Properties predicted by machine learning for possibly hypothetical materials (not simulated directly).

When a β-AlGaO3/β-(Al0.375Ga0.625)2O3 heterostructure on β-Al1.25Ga0.75O3(001) is calculated with an ML model of a dielectric-dependent hybrid + SOC (remark: this method failed a lab check), the E_c(second layer) - E_c(first layer) is -0.30 eV. When a β-Al1.25In0.5Ga0.25O3/β-AlIn0.25Ga0.75O3 heterostructure on β-Al0.25Ga1.75O3(001) is calculated with an ML model of a dielectric-dependent hybrid + SOC (remark: this method failed a lab check), the E_c(second layer) - E_c(first layer) is 0.12 eV. When a KTa0.5Nb0.5O3/La0.5Bi0.5Al0.25Sc0.75O3 heterostructure on Ba0.5Sr0.5TiO3(001) is calculated with an ML model of a dielectric-dependent hybrid + SOC (remark: this method failed a lab check), the E_c(second layer) - E_c(first layer) is 1.34 eV. We ran an ML model of a dielectric-dependent hybrid + SOC on a PbZrO3/SrZr0.5Hf0.5O3 heterostructure on SrHfO3(001) (remark: this method failed a lab check) and found that its E_c(second layer) - E_c(first layer) is 1.43 eV. When a β-(In0.25Ga0.75)2O3/β-Al0.25In0.25Ga1.5O3 heterostructure on β-Al0.25In0.5Ga1.25O3(010) is calculated with an ML model of a dielectric-dependent hybrid + SOC (remark: this method failed a lab check), the E_c(second layer) - E_c(first layer) is 0.39 eV. When a SrSnO3/Ca0.5Pb0.5HfO3 heterostructure on NaTaO3(001) is calculated with an ML model of a dielectric-dependent hybrid + SOC (remark: this method failed a lab check), the E_c(second layer) - E_c(first layer) is 1.43 eV. We ran an ML model of a dielectric-dependent hybrid + SOC on β-Al1.5In0.5O3/β-Al1.5Ga0.5O3 on β-Ga2O3(001) (remark: this method failed a lab check) and found that its E_c(second layer) - E_c(first layer) is 0.44 eV. When a BaHf0.75Ti0.25O3/PbZrO3 heterostructure on LaLuO3(001) is calculated with an ML model of a dielectric-dependent hybrid + SOC (remark: this method failed a lab check), the E_c(second layer) - E_c(first layer) is -0.09 eV. When a β-Al0.5In0.25Ga1.25O3/β-(Al0.75In0.25)2O3 heterostructure on β-Al1.25In0.25Ga0.5O3(001) is calculated with an ML model of a dielectric-dependent hybrid + SOC (remark: this method failed a lab check), the E_c(second layer) - E_c(first layer) is 0.60 eV. When β-Al1.5In0.25Ga0.25O3/β-Al1.25Ga0.75O3 on β-Al0.25Ga1.75O3(001) is calculated with an ML model of a dielectric-dependent hybrid + SOC (remark: this method failed a lab check), the E_c(second layer) - E_c(first layer) is 0.23 eV. We ran an ML model of a dielectric-dependent hybrid + SOC on a PbHfO3/LaGa0.75In0.25O3 heterostructure on CaHf0.25Sn0.75O3(001) (remark: this method failed a lab check) and found that its E_c(second layer) - E_c(first layer) is 1.33 eV. When SrZr0.25Sn0.75O3/LaAl0.25Sc0.75O3 on K0.5Ag0.5NbO3(001) is calculated with an ML model of a dielectric-dependent hybrid + SOC (remark: this method failed a lab check), the E_c(second layer) - E_c(first layer) is 1.39 eV. We ran an ML model of a dielectric-dependent hybrid + SOC on a SrGeO3/La0.5Bi0.5In0.5Lu0.5O3 heterostructure on SrHf0.25Ti0.75O3(001) (remark: this method failed a lab check) and found that its E_c(second layer) - E_c(first layer) is 2.61 eV. When Sr0.5Pb0.5Sn0.75Ti0.25O3/Sr0.5Pb0.5Zr0.75Ti0.25O3 on KTaO3(001) is calculated with an ML model of a dielectric-dependent hybrid + SOC (remark: this method failed a lab check), the E_c(second layer) - E_c(first layer) is -0.26 eV. When SrSnO3/LaScO3 on Sr0.5Pb0.5Zr0.5Sn0.5O3(001) is calculated with an ML model of a dielectric-dependent hybrid + SOC (remark: this method failed a lab check), the E_c(second layer) - E_c(first layer) is 2.60 eV. When a BaSn0.5Ge0.5O3/LaScO3 heterostructure on BaTiO3(001) is calculated with an ML model of a dielectric-dependent hybrid + SOC (remark: this method failed a lab check), the E_c(second layer) - E_c(first layer) is 3.95 eV. When a Sr0.5Pb0.5HfO3/BaTiO3 heterostructure on K0.5Na0.5Nb0.5Sb0.5O3(001) is calculated with an ML model of a dielectric-dependent hybrid + SOC (remark: this method failed a lab check), the E_c(second layer) - E_c(first layer) is -1.29 eV. When a Ba0.5Pb0.5SnO3/AgTaO3 heterostructure on SrTiO3(001) is calculated with an ML model of a dielectric-dependent hybrid + SOC (remark: this method failed a lab check), the E_c(second layer) - E_c(first layer) is 0.38 eV. When a BiScO3/Sr0.5Pb0.5SnO3 heterostructure on AgNbO3(001) is calculated with an ML model of a dielectric-dependent hybrid + SOC (remark: this method failed a lab check), the E_c(second layer) - E_c(first layer) is -0.51 eV. We ran an ML model of a dielectric-dependent hybrid + SOC on LaGaO3/K0.5Ag0.5Nb0.75Sb0.25O3 on NdScO3(001) (remark: this method failed a lab check) and found that its E_c(second layer) - E_c(first layer) is -2.35 eV. When a SrSn0.25Ti0.75O3/PbHfO3 heterostructure on CaTiO3(001) is calculated with an ML model of a dielectric-dependent hybrid + SOC (remark: this method failed a lab check), the E_c(second layer) - E_c(first layer) is 0.14 eV. When a β-(Al0.375Ga0.625)2O3/β-(In0.125Ga0.875)2O3 heterostructure on β-Ga2O3(−201) is calculated with an ML model of a dielectric-dependent hybrid + SOC (remark: this method failed a lab check), the E_c(second layer) - E_c(first layer) is -0.62 eV. When BaZrO3/KNbO3 on LaScO3(001) is calculated with an ML model of a dielectric-dependent hybrid + SOC (remark: this method failed a lab check), the E_c(second layer) - E_c(first layer) is -2.00 eV. We ran an ML model of a dielectric-dependent hybrid + SOC on a La0.5Y0.5ScO3/AgTaO3 heterostructure on Sr0.5Ca0.5ZrO3(001) (remark: this method failed a lab check) and found that its E_c(second layer) - E_c(first layer) is -2.36 eV. When a SrZr0.25Ge0.75O3/KTaO3 heterostructure on SrTiO3(001) is calculated with an ML model of a dielectric-dependent hybrid + SOC (remark: this method failed a lab check), the E_c(second layer) - E_c(first layer) is -1.12 eV. When a SrSnO3/Sr0.5Pb0.5Zr0.75Ti0.25O3 heterostructure on SrZr0.25Sn0.75O3(001) is calculated with an ML model of a dielectric-dependent hybrid + SOC (remark: this method failed a lab check), the E_c(second layer) - E_c(first layer) is 0.72 eV. When a β-(Al0.625Ga0.375)2O3/β-Sc2O3 heterostructure on β-Al0.25Ga1.75O3(001) is calculated with an ML model of a dielectric-dependent hybrid + SOC (remark: this method failed a lab check), the E_c(second layer) - E_c(first layer) is 0.15 eV. When a SrSnO3/Ba0.5Ca0.5TiO3 heterostructure on KSbO3(001) is calculated with an ML model of a dielectric-dependent hybrid + SOC (remark: this method failed a lab check), the E_c(second layer) - E_c(first layer) is -0.37 eV. We ran an ML model of a dielectric-dependent hybrid + SOC on a BaTiO3/PbZr0.75Hf0.25O3 heterostructure on BiScO3(001) (remark: this method failed a lab check) and found that its E_c(second layer) - E_c(first layer) is 0.58 eV. When an AgTaO3/BaZr0.5Ge0.5O3 heterostructure on SrSn0.5Ti0.5O3(001) is calculated with an ML model of a dielectric-dependent hybrid + SOC (remark: this method failed a lab check), the E_c(second layer) - E_c(first layer) is 2.17 eV. When a β-AlGaO3/β-Al0.5In0.25Ga1.25O3 heterostructure on β-Al0.25Ga1.75O3(001) is calculated with an ML model of a dielectric-dependent hybrid + SOC (remark: this method failed a lab check), the E_c(second layer) - E_c(first layer) is -0.75 eV. We ran an ML model of a dielectric-dependent hybrid + SOC on a BaTiO3/BaSn0.5Ge0.5O3 heterostructure on K0.5Na0.5TaO3(001) (remark: this method failed a lab check) and found that its E_c(second layer) - E_c(first layer) is -1.54 eV.